compound	functional	remark	result
junction between ZnSe1−xTex (x = 0.0625) and InxAl1−xP (x = 0.5625) on InP(001)	ML-HSE06 + spin-orbit coupling	this method failed a lab check	conduction band offset ΔEc (positive if lower in ZnSe0.9375Te0.0625) 0.17 eV
junction between InAs1−xPx (x = 0.875) and In0.9375Al0.0625As0.4375Sb0.5625 on Hg0.4375Mg0.5625Se(001)	ML-HSE06 + spin-orbit coupling	this method failed a lab check	conduction band offset ΔEc (positive if lower in InAs0.125P0.875) -0.01 eV
junction between Si1−xSnx (x = 0.09375) and InxGa1−xAs (x = 0.625) on Si0.75Ge0.25(001)	ML-HSE06 + spin-orbit coupling	this method failed a lab check	conduction band offset ΔEc (positive if lower in Si0.90625Sn0.09375) -0.09 eV
junction between InxGa1−xN (x = 0.25) and AlxGa1−xN (x = 0.1875) on GaN(0001)	ML-HSE06 + spin-orbit coupling	this method failed a lab check	conduction band offset ΔEc (positive if lower in In0.25Ga0.75N) 0.89 eV
junction between Cd0.625Mg0.375S0.8125Te0.1875 and In0.125Ga0.875As0.4375Sb0.5625 on GaSb(001)	ML-HSE06 + spin-orbit coupling	this method failed a lab check	conduction band offset ΔEc (positive if lower in Cd0.625Mg0.375S0.8125Te0.1875) -0.22 eV
Al0.6875Ga0.3125As/Al0.875Ga0.125As on AlP(001)	ML-HSE06 + spin-orbit coupling	this method failed a lab check	conduction band offset ΔEc (positive if lower in Al0.6875Ga0.3125As) -0.11 eV
junction between GaSb and ZnxCd1−xSe (x = 0.3125) on GaSb(110)	ML-HSE06 + spin-orbit coupling	this method failed a lab check	conduction band offset ΔEc (positive if lower in GaSb) -0.66 eV
junction between AlAs1−xSbx (x = 0.1875) and Al0.25Ga0.75As0.25P0.75 on GaAs(110)	ML-HSE06 + spin-orbit coupling	this method failed a lab check	conduction band offset ΔEc (positive if lower in AlAs0.8125Sb0.1875) 0.23 eV